Within ML-r2SCAN, Th2U2MnAl3Tc8 (space group F-43m, cubic) is found to have an electron-phonon resistivity at 300 K of 100 uOhm cm.
MgMn2O4 (space group R3, rhombohedral) was studied in ML-B3LYP (remark: without LO-TO splitting), where its highest Γ-point phonon frequency equals 645 cm⁻¹.